Estimates for ideal, clean interfaces

| Compound | Functional | Remark | Work of separation W$_{sep}$ [J m⁻²] |
|---|---|---|---|
| hexagonal WC(10$\bar{1}$1) with a C49 ZrSi$_2$(010) overlayer | surrogate r2SCAN+rVV10 | - | 4.88 |
| cubic Pd$_3$Sn(111) with a hexagonal SrAg$_5$(0001) overlayer | surrogate r2SCAN+rVV10 | - | 2.4 |
| Fd-3m NdMg2(110) on Fm-3m Pb(110) | surrogate r2SCAN+rVV10 | - | 1.62 |
| orthorhombic In$_4$Se$_3$(100) with a tetragonal LaCuOS(001) overlayer | surrogate r2SCAN+rVV10 | - | 1.15 |
| rock-salt NaI(100) with a bcc Mo(100) overlayer | surrogate r2SCAN+rVV10 | this method failed a lab check: work of separation | 0.8 |
| orthorhombic CaSO$_4$(001) with a rhombohedral NiCl$_2$(0001) overlayer | surrogate r2SCAN+rVV10 | - | 0.24 |
| fluorite-type NiSi$_2$(110) with a rutile RuO$_2$(110) overlayer | surrogate r2SCAN+rVV10 | - | 2.52 |
| hexagonal LaCu$_2$(10$\bar{1}$1) with a hexagonal Zr$_5$Ge$_3$(10$\bar{1}$0) overlayer | surrogate r2SCAN+rVV10 | - | 2.67 |
| F-43m BN(100) on I-42d AgInSe2(110) | surrogate r2SCAN+rVV10 | - | 1.03 |
| cubic LaMg(110) with a cubic YPt$_3$(100) overlayer | surrogate r2SCAN+rVV10 | - | 4.07 |
| cubic Nb$_3$Ge(110) with a tetragonal NbP(001) overlayer | surrogate r2SCAN+rVV10 | - | 4.45 |
| P6/mmm TaB2(0001) on R-3m Tl2O(0001) | surrogate r2SCAN+rVV10 | this method failed a lab check: work of separation | 1.44 |
| cubic TaN(100) with a cubic Laves phase PrPt$_2$(110) overlayer | surrogate r2SCAN+rVV10 | - | 2.36 |
| monoclinic Li$_3$TaO$_4$(001) with a cubic RuAl(100) overlayer | surrogate r2SCAN+rVV10 | this method failed a lab check: work of separation | 2.72 |
| hexagonal NiAs(10$\bar{1}$0) with a 1T-PtTe$_2$(0001) overlayer | surrogate r2SCAN+rVV10 | - | 0.58 |
| tetragonal Th$_2$N$_2$Te(101) with a hexagonal ScTe(10$\bar{1}$0) overlayer | surrogate r2SCAN+rVV10 | this method failed a lab check: work of separation | 0.7 |